C6H14Cl6As2Pt (space group R-3m, No. 166) | ML-r²SCAN+rVV10 | electron band mass 1.74 m_0
ordered Cs0.5K0.5CoBr4 (space group P1, No. 1) | ML-r²SCAN+U+rVV10 | electron band mass 31 m_0